Estimates, from a fitted model

For each compound: ML-estimated Poisson's ratio; ML-estimated enthalpy of formation [eV atom⁻¹]; ML-estimated CTE [10⁻⁶/K]; ML-estimated Debye temperature [kelvins]
BaHfP2O8 0.25 -3.21 7.8 381
CrCoAs 0.29 -0.28 12.7 362
Pd$_{3}$Pt 0.38 -0.03 10.9 268